About these data: all values are estimated by a machine-learned model of the named method and are neither calculated nor measured. Some random noise has been added.

This section concerns the S interstitial and one Bi atom in place of a host P atom on neighbouring sites in zinc-blende InP (remark: all defects neutral), whose binding energy in estimated HSE06 is 0.28 eV.
With estimated r2SCAN, the best-site segregation energy for N occupying one Si site at the interface of Si(001) with an overlayer of Rh2Ge (remark: an idealized interface) is about -1.5 eV.
The estimated r2SCAN data give the segregation energy (negative when the best interface site is more stable than a site inside the semiconductor) for an interstitial Mo atom in the interfacial region of La5Si3 (relaxed from COD 1531377)/Ge(001) (remark: an idealized interface) as -3.24 eV.
In the case of the Mo_i defect trapped by a dopant-vacancy complex of composition Ga2V in silicon (remark: all defects neutral), the binding energy of the added interstitial from estimated HSE06 is about 2.24 eV.
For an overlayer of Pb(111) on Sr-ended cubic perovskite-type SrVO3(001) with 2.7e14 O atoms per square centimetre at the buried interface (remark: this method has passed no lab check, and failed one on pairs that react), the estimated r2SCAN+rVV10 work of separation (relaxed separated slabs minus the joined interface, per unit area, with the impurity on its preferred side) is 0.8 J/m2.
